Surrogate-model predictions

Task: estimate the estimated r²SCAN+rVV10 result for Pna21 MgSiN2(100) on Pnna BiTaO4(110).
Answer: ideal work of separation (W_sep) 2.5 J/m^2

Q: What does estimated r²SCAN+rVV10 give for the hexagonal Zr (10-11)/trigonal SrMg2N2 (0001) interface (remark: this method failed a lab check: work of separation)?
A: The ideal work of separation (W_sep) is 2 J/m^2.

Q: What does estimated r²SCAN+rVV10 give for the cubic TiC (100)/tetragonal MnAl (201) interface?
A: The ideal work of separation (W_sep) is 2.7 J/m^2.

Task: estimate the estimated r²SCAN+rVV10 result for the fluorite-type PtIn2 (111)/rhombohedral NaInS2 (10-14) interface (remark: this method failed a lab check: work of separation).
Answer: ideal work of separation (W_sep) 0.6 J/m^2